# Output of a DFT surrogate for materials that may not exist (not calculations)

When amorphous (Al2O3)0.724(GeO2)0.276 is calculated with ML-r2SCAN+rVV10 (remark: a learned potential made the glass), the density ρ is 3.52 g/cm^3.

When amorphous As29Te65Se6 is calculated with ML-r2SCAN+rVV10 (remark: a learned potential made the glass), the density ρ is 5.42 g/cm^3.

We ran ML-r2SCAN+rVV10 on amorphous In59Sn34Ga7 oxide (remark: a learned potential made the glass) and found that its density ρ is 6.69 g/cm^3.

We ran ML-r2SCAN meta-GGA on amorphous W59Ni23Si18 (remark: a learned potential made the glass) and found that its density ρ is 15.02 g/cm^3.

When amorphous Fe60Co15Mo12B13 is calculated with ML-r2SCAN meta-GGA (remark: a learned potential made the glass), the density ρ is 8.05 g/cm^3.

We ran ML-r2SCAN+rVV10 on amorphous Ti31Zr29Hf27Nb13 oxide (remark: a learned potential made the glass) and found that its density ρ is 6.03 g/cm^3.

When amorphous Fe25Zn17Ge20Te38 is calculated with ML-r2SCAN+rVV10 (remark: a learned potential made the glass), the density ρ is 5.99 g/cm^3.

When amorphous Ga47Co39Ta14 is calculated with ML-r2SCAN meta-GGA (remark: a learned potential made the glass), the density ρ is 9.79 g/cm^3.

When amorphous Ge34Se48S11Te7 is calculated with ML-r2SCAN+rVV10 (remark: a learned potential made the glass), the density ρ is 4.15 g/cm^3.

We ran ML-r2SCAN+rVV10 on amorphous 46.5SnO2·45.4ZnO·8.1Ta2O5 (remark: a learned potential made the glass) and found that its density ρ is 6.66 g/cm^3.

We ran ML-r2SCAN+rVV10 on amorphous Al73Ge27 oxynitride with 29% N (remark: a learned potential made the glass) and found that its density ρ is 3.67 g/cm^3.

When amorphous 49.7SiO2·14.3Ga2O3·26.1SnO2·9.9P2O5 is calculated with ML-r2SCAN+rVV10 (remark: a learned potential made the glass), the density ρ is 3.58 g/cm^3.

We ran ML-r2SCAN+rVV10 on amorphous (GeO2)0.901(B2O3)0.099 (remark: a learned potential made the glass) and found that its density ρ is 3.38 g/cm^3.

When amorphous Ni46Al43B11 oxide is calculated with ML-r2SCAN+rVV10 (remark: a learned potential made the glass), the density ρ is 3.93 g/cm^3.

We ran ML-r2SCAN+rVV10 on amorphous Zr54Bi46 oxide (remark: a learned potential made the glass) and found that its density ρ is 6.98 g/cm^3.

We ran ML-r2SCAN+rVV10 on amorphous (ZnO)0.81(SiO2)0.19 (remark: a learned potential made the glass) and found that its density ρ is 4.79 g/cm^3.